A fitted model's guesses for materials that may not exist.

We ran ML-r2SCAN on trigonal SrBe2As2 (P-3m1) and found that its electronic permittivity is 9.2. When monoclinic Ra2MgSnB2O8 (C2/m) is calculated with ML-HSE06, the electronic permittivity is 3.29. We ran ML-PBEsol+U on triclinic Cu3RbF8 (P1) and found that its electronic permittivity is 3.95. We ran ML-HSE06 on CuH4P2O6 (C2) and found that its electronic permittivity is 2.58. We ran ML-HSE06, on the structure from r2SCAN on orthorhombic FeSn2SbO8 (Cmmm) and found that its electronic permittivity is 4.29. When tetragonal CuZn2GaTe4 (I-4) is calculated with ML-r2SCAN, the electronic permittivity by r2SCAN is 9.6. When orthorhombic YAl3Br3Cl9 (Immm) is calculated with ML-r2SCAN and r2SCAN+rVV10, the electronic permittivity is 2.57. We ran ML-r2SCAN and r2SCAN+rVV10 on orthorhombic Cs2NaAs (Cmcm) and found that its electronic permittivity is 6.30. We ran ML-r2SCAN on Ba2BiIrO6 (C2/m) and found that its electronic permittivity by r2SCAN is 9.5. We ran ML-r2SCANh on trigonal Mn2HfO6 (P-31m) and found that its electronic permittivity is 6.37. When rhombohedral sodium lanthanum disulfide (R-3m) is calculated with ML-r2SCAN and r2SCAN+rVV10, the electronic permittivity is 4.75. We ran ML-HSE06 on MnWSe3F2 (Cmcm) and found that its electronic permittivity is 7.53.